Surrogate-model predictions

[ML-predicted HSE06] wurtzite OZn (P63mc, no. 186), interstitial Si (Si_i) diffusion, q = 0: migration barrier = 1.01 eV
[estimated r2SCAN] monoclinic O2Zr (P21/c, no. 14), interstitial Ge (Ge_i) diffusion, q = -2: migration barrier = 1.99 eV
[ML-estimated HSE06] ferroelectric orthorhombic HfO2, v_Hf-O_i: binding energy (positive if they attract) (v_Hf(-4) + O_i(-2) → v_Hf–O_i(-6)) = -0.18 eV
[surrogate HSE06] quartz (O2Si) (P3221, no. 154), Na_Si-Li_i: binding energy (positive if they attract) (Fermi level at mid-gap) = 3.32 eV
[surrogate HSE06] bixbyite In2O3 (Ia-3, no. 206), Cd_In-N_O (remark: shallow levels aren't counted): transition level above valence band (+2/+1) = 1.86 eV
[estimated HSE06] 4H-CSi (P63mc, no. 186), defect pair of a Cl atom occupying a C lattice site and a vanadium atom occupying a C lattice site (remark: shallow levels aren't counted): transition level below conduction band (+3/+2) = 2.08 eV
[ML-estimated HSE06] monoclinic Ga2O3, Ta_Ga-Be_i (remark: shallow levels aren't counted): transition level above valence band (+4/+3) = 2.78 eV
[surrogate r2SCAN] corundum Al2O3 (R-3c, no. 167), interstitial Cr (Cr_i) diffusion, q = +1: migration barrier = 2.93 eV
[estimated HSE06] wurtzite GaN (P63mc, no. 186), Li_Ga-Sr_Ga: binding energy (positive if they attract) (between neutral defects) = 1.83 eV
[ML-estimated HSE06] β-N4Si3 (P63/m, no. 176), Sn_Si-v_Si (remark: shallow levels aren't counted): transition level above valence band (-1/-2) = 1.76 eV
[estimated r2SCAN] diamond-cubic Si (Fd-3m, no. 227), vacancy-mediated As diffusion on the Si sublattice, q = +1: migration barrier = 1.13 eV